Estimated by a model fitted to DFT

{"compound": "I4/mcm Hf2Si(001) on Ccce AuSn4(010)", "method": "surrogate r2SCAN+rVV10", "work of separation [J/m²]": 3.19}
{"compound": "P6/mmm VB2(10-12) on Pm-3m PdCu3(100)", "method": "surrogate r2SCAN+rVV10", "work of separation [J/m²]": 3.72}
{"compound": "film of SrNb₄O₆(001) on K₃P(0001)", "method": "surrogate r2SCAN+rVV10", "remark": "this method failed a lab check: work of separation", "work of separation [J/m²]": 0.57}
{"compound": "film of Ag₂ZnSiO₄(010) on K₂PtCl₄(201)", "method": "surrogate r2SCAN+rVV10", "work of separation [J/m²]": 0.49}
{"compound": "film of TaSe₃(001) on ZnSe(110)", "method": "surrogate r2SCAN+rVV10", "remark": "this method failed a lab check: work of separation", "work of separation [J/m²]": 0.28}
{"compound": "film of NdZn(100) on Ru(101̄1)", "method": "surrogate r2SCAN+rVV10", "work of separation [J/m²]": 3.97}